Estimates, from a fitted model

# ML-estimated Debye temperature [kelvin]; ML-estimated shear modulus G [GPa]; ML-estimated incompressibility [GPa]; ML-estimated formation enthalpy [eV/atom]
LaBiAu 190 32 71 -0.85
Cd(SbS₂)₂ 189 14 27.8 -0.41
La₆B₁₇Pd₆ 461 90 148 -0.63
PdSbO 273 44 125 -0.90
Cr₅BiSn₃ 266 39 77 0.00
LaRu₃.₉₂Cu₀.₀₈As₁₂ 362 75 130 -0.50
Ba₃Au₄As₁₃ 191 21 44.4 -0.46
Na₂Nb₂V₂O 323 44 92 -0.64
YFe₂Sn (Fm3̄m, No. 225) 327 51 97 -0.34
PrRh₀.₁Ir₀.₉Ge 249 42 128 -0.90
HfNbGe 328 80 152 -0.70
YbIn₅Pd 201 29 68 -0.49
In₇AgTe₂Se₉ 176 15 32.8 -0.55
Mo2.2Re2.8Si3 352 130 269 -0.36
YbGe3 292 45 75 -0.45
Ni4Sn8.7Sb3.3 245 38 83 -0.23
Sr₂Ti₂P₂OF₂ 353 45 81 -2.64
Re₂Mo₄S₈ 307 52 96 -0.79
IRh₂Ge₉ 291 42 82 -0.23
Be₃Ga₂Ir₆O₁₈ 444 80 243 -1.47
TiRe8 346 140 337 -0.08
Sr₅Al₄Bi₅ (P4nc, No. 104) 185 22 37.8 -0.61
Cd₃Ni₂Br 222 27 68 -0.31
Sc₂.₇₆O₀.₂₄Si₅ (P6̄2m, No. 189) 567 70 106 -0.70